Estimates, from a fitted model

# ML-estimated Debye temperature [K]; ML-estimated ΔH_f [eV/atom]; ML-estimated heat conductivity [W/(m K)]
YbRu4As12, 340, -0.46, 3.3
Ni1.26Fe0.74B, 534, -0.28, 19
LaFeAsO0.9F0.1, 315, -2.01, 3.1
CeY0.3Ta0.7ZrMn, 186, -0.10, 3.7
cubic Zr1.41Cr1.59 (Fd-3m), 296, -0.03, 10
SnGeSe3, 179, -0.38, 1.2
Tb3FeGa7, 313, -0.58, 14
La3SnAs6Ir20Au5, 241, -0.32, 7.7
tetragonal Co3Ge2 (P4/mbm), 406, -0.20, 10
DyPdAs, 264, -1.26, 2.2
SrAg2SnSe4, 164, -0.78, 0.49
Tm4SbPd, 201, -0.84, 2.9
PSe2, 157, -0.16, 2.8
ordered Mg0.75Zn0.25, 363, -0.07, 66